Estimated by a model fitted to DFT

ML-HSE06 run on zinc-blende GaP in F-43m, As on P's site next to K on Ga's site finished: equilibrium binding energy at mid-gap = -0.07 eV
ML-HSE06 run on diamond cubic Si, first-neighbour pair formed by C substituting for Si and an extra K atom between lattice sites finished: binding energy of the neutral pair = -0.21 eV
ML-estimated HSE06 run on quartz-type GeO2, N occupying one O site as a nearest neighbour of Li substituting for Ge finished: pair binding energy (Li_Ge(+1) + N_O(+1) → Li_Ge–N_O(+2)) = 4.5 eV
ML-predicted HSE06 run on alpha-GaN, Ag on Ga's site next to As on N's site finished: binding energy (positive if they attract) (Fermi level at the conduction band's bottom) = 0.2 eV
ML-predicted HSE06 run on hexagonal La2O3, 1NN complex of the Si_La substitutional defect with the K interstitial finished: complex binding energy for total charge +2 = 0.41 eV
surrogate HSE06 run on zinc-blende CdTe, Ag on Cd's site next to Fe on Cd's site finished: association energy for Ag_Cd(-1) + Fe_Cd(0) → Ag_Cd–Fe_Cd(-1) = 0.02 eV
estimated HSE06 run on polar orthorhombic HfO2 in Pca21, Mo at a site normally held by Hf immediately neighbouring Lu on the Hf sublattice finished: E_B (neutral) = 2.88 eV
ML-HSE06 run on β-Ga2O3, nearest-neighbour configuration of Be at a site normally held by Ga and the As-on-O substitution finished: reaction energy gain for As_O(+1) + Be_Ga(-1) → As_O–Be_Ga(0) = 1.04 eV
ML-predicted HSE06 run on 4H-SiC, Bi at a site normally held by Si with the Al-on-Si substitution as its nearest neighbour finished: stabilization energy of the pair in Al_Si(-1) + Bi_Si(+1) → Al_Si–Bi_Si(0) = 0.49 eV
estimated HSE06 run on zircon (ZrSiO4), C on O's site next to Lu on Zr's site finished: binding energy (positive if they attract) (between neutral defects) = 3.03 eV
estimated HSE06 run on h-BN in P63/mmc, Hf on B's site next to Na on B's site finished: binding energy with the Fermi level at the conduction band's bottom = 0.21 eV
ML-estimated HSE06 run on α-quartz SiO2, first-neighbour pair formed by a single O interstitial and one Cu atom in an interstitial position finished: binding energy with the Fermi level at the conduction band's bottom = -0.59 eV